Surrogate-model predictions

[surrogate HSE] monoclinic HfO2, defect pair of C at an interstitial site and a Ni dopant on a Hf site: E_b for E_F at the CBM (positive = bound) = -0.59 eV
[surrogate HSE] sinoite (Si2N2O), defect pair of Cl at an interstitial site and a B dopant on a Si site: E_b for (B_{Si}-Cl_{i})[1−] from B_{Si}[1−] + Cl_{i}[0] (positive = bound) = 0.89 eV
[surrogate r²SCAN] corundum Al2O3, diffusion of Al-site K via Al vacancies, q=-5: migration barrier = 2.65 eV
[ML-HSE] low quartz (SiO2), defect pair of F at an interstitial site and the Si vacancy: E_b for (V_{Si}-F_{i})[0] from V_{Si}[0] + F_{i}[0] (positive = bound) = 2.23 eV
[ML-predicted HSE] cubic Y2O3 (space group Ia-3, No. 206), defect pair of H at an interstitial site and a Ti dopant on an Y site: E_b for (Ti_{Y}-H_{i})[2−] from Ti_{Y}[1−] + H_{i}[1−] (positive = bound) = -0.21 eV
[ML-HSE] InP, defect pair of interstitial In and an Al dopant on an In site: E_b for (Al_{In}-In_{i})[1+] from Al_{In}[0] + In_{i}[1+] (positive = bound) = 0.3 eV
[surrogate HSE] GaN, defect pair of the N vacancy and a S dopant on a N site: E_b for neutral defects (positive = bound) = 1.04 eV
[ML-HSE] zinc-blende SiC, defect pair of a Zn dopant on a C site and a C-on-Si antisite: E_b for neutral defects (positive = bound) = 2.15 eV
[estimated HSE] HfZrO4 (space group Pc), F on O's site next to Ta on Zr's site, an ordered alloy: E_b for (F_{O}-Ta_{Zr})[2+] from F_{O}[1+] + Ta_{Zr}[1+] (positive = bound) = -0.23 eV
[ML-predicted HSE] Ge, defect pair of Ni at an interstitial site and substitutional Pd: E_b for (Pd_{Ge}-Ni_{i})[0] from Pd_{Ge}[0] + Ni_{i}[0] (positive = bound) = 0.51 eV
[estimated r²SCAN] fluorite-type CaF2, diffusion of Ca-site Si via Ca vacancies, q=-2: migration barrier = 1.7 eV
[ML-estimated HSE] AlN, defect pair of the Al vacancy and a Se dopant on a N site: E_b for (Se_{N}-V_{Al})[1−] from Se_{N}[1+] + V_{Al}[2−] (positive = bound) = 3.27 eV
[estimated r²SCAN] hexagonal La2O3, migration of the vanadium interstitial, q=+1: migration barrier = 1.21 eV
[ML-predicted HSE] rutile TiO2, titanium divacancy: E_b for E_F at midgap (positive = bound) = -0.81 eV
[estimated HSE] ZnSe, defect pair of a Nb dopant on a Zn site and a Mg dopant on a Zn site (remark: shallow levels aren't counted): (0/1−) level's depth below the conduction band minimum = 0.03 eV
[ML-HSE] Si, defect pair of substitutional Pd and substitutional Mg: E_b for E_F at the CBM (positive = bound) = 0.81 eV
[ML-estimated HSE] 2H-MoS2 (space group P63/mmc), Nb on Mo's site next to Si on S's site (remark: shallow levels aren't counted): (1−/2−) level's depth below the conduction band minimum = 0.17 eV
[ML-HSE] bixbyite In2O3 (space group Ia-3, No. 206), defect pair of H at an interstitial site and a Cu dopant on an In site: E_b for E_F at midgap (positive = bound) = 1 eV
[surrogate r²SCAN] rhombohedral TaLiO3, migration of the Au interstitial, q=-1: migration barrier = 1.09 eV
[surrogate r²SCAN] HfSiO4 (space group I41/amd), As migration by the interstitial mechanism, zircon-type, charge +5: migration barrier = 1.52 eV
[ML-HSE] rutile GeO2 (space group P42/mnm, No. 136), defect pair of Li at an interstitial site and an As dopant on a Ge site: E_b for E_F at midgap (positive = bound) = -0.31 eV
[surrogate HSE] ZnO (space group P63mc), I migration by the vacancy mechanism, wurtzite, on O's site, paired with a vacancy of O, charge +3: migration barrier = 1.98 eV
[ML-HSE] rutile SnO2, defect pair of Cl at an interstitial site and the Sn vacancy: E_b for E_F at the CBM (positive = bound) = 3.61 eV
[ML-r²SCAN] ZnTe, migration of the Sb interstitial, q=+3: migration barrier = 1.16 eV
[surrogate r²SCAN] diamond-cubic C, migration of the Cu interstitial, q=+2: migration barrier = 0.59 eV
[surrogate HSE] ZnGaInO4 (space group P2/m, No. 10), defect pair of a Be dopant on a Zn site and a Be dopant on a Zn site, an ordered alloy (remark: shallow levels aren't counted): (1+/0) level relative to the valence band maximum = 0.51 eV
[estimated HSE] MgO, defect pair of a Zn dopant on a Mg site and a Zn dopant on a Mg site: E_b for (Zn_{Mg}-Zn_{Mg})[2−] from Zn_{Mg}[1−] + Zn_{Mg}[1−] (positive = bound) = 0.1 eV
[surrogate HSE] β-Ga2O3, defect pair of a W dopant on a Ga site and a Li dopant on a Ga site: E_b for (Li_{Ga}-W_{Ga})[1+] from Li_{Ga}[2−] + W_{Ga}[3+] (positive = bound) = 2.78 eV
[surrogate r²SCAN] bixbyite Sc2O3, migration of the Fe interstitial, q=0: migration barrier = 0.92 eV
[surrogate HSE] tetragonal TiSrO3 (space group I4/mcm, No. 140), defect pair of a Sb dopant on a Sr site and an Al dopant on a Ti site (remark: shallow levels aren't counted): (3+/2+) level relative to the valence band maximum = 0.27 eV
[ML-HSE] h-BN (space group P63/mmc), Mg on B's site next to interstitial K: E_b for (Mg_{B}-K_{i})[1+] from Mg_{B}[0] + K_{i}[1+] (positive = bound) = 1.41 eV
[ML-r²SCAN] cuprite Cu2O, migration of the Sn interstitial, q=+4: migration barrier = 1.05 eV